Estimated by a model fitted to DFT

cubic LaRh<sub>2</sub>(100)/cubic NaCl(100) by ML-predicted r2SCAN+rVV10 (remark: this method failed a lab check: work of separation) → work of separation W<sub>sep</sub> 0.6 J m⁻²